Machine-learning estimates, not calculations

Task: estimate the estimated r2SCAN+rVV10 result for the hexagonal YSi2 (10-11)/TiAl (101) interface.
Answer: work of separation 2.52 J m-2

Q: What does estimated r2SCAN+rVV10 give for Fd-3m LaRu2(110) on P-6m2 ZrTe(10-10)?
A: The work of separation is 1.88 J m-2.

Q: What does estimated r2SCAN+rVV10 give for the Mo3Ga (100)/NaLuS2 (10-14) interface (remark: this method failed a lab check: work of separation)?
A: The work of separation is 1.32 J m-2.

Task: estimate the estimated r2SCAN+rVV10 result for the RuAl (100)/Ru4Si3 (001) interface.
Answer: work of separation 4.88 J m-2

Task: estimate the estimated r2SCAN+rVV10 result for Fm-3m Pt(100) on P-62m CaAgAs(10-10) (remark: this method failed a lab check: work of separation).
Answer: work of separation 3.18 J m-2

Task: estimate the estimated r2SCAN+rVV10 result for the ScSe (100)/BaNb4O6 (001) interface.
Answer: work of separation 1.32 J m-2

Task: estimate the estimated r2SCAN+rVV10 result for Fd-3m LaNi2(110) on R-3 Mo3Te4(01-12).
Answer: work of separation 1.82 J m-2

Q: What does estimated r2SCAN+rVV10 give for Ti (0001)/β-NaFeO2-structured LiGaO2 (010) (remark: this method failed a lab check: a work of adhesion's change between two substrates)?
A: The work of separation is 3.67 J m-2.

Task: estimate the estimated r2SCAN+rVV10 result for the SrTiO3 (110)/V2MoO8 (010) interface.
Answer: work of separation 2.04 J m-2

Task: estimate the estimated r2SCAN+rVV10 result for C2/c LiTa3O8(110) on P-31m CdAs2O6(10-10).
Answer: work of separation 0.83 J m-2

Task: estimate the estimated r2SCAN+rVV10 result for the CuSe2 (010)/Rb2S3 (010) interface (remark: this method failed a lab check: work of separation).
Answer: work of separation 0.4 J m-2

Q: What does estimated r2SCAN+rVV10 give for the Pd4S (100)/Ge2ON2 (110) interface (remark: this method failed a lab check: work of separation)?
A: The work of separation is 2.61 J m-2.